Task: estimate the ML-DFT-r2SCAN result for TaRu on an InAlP2 (001) substrate.
Answer: interfacial energy γ 0.35 J/m²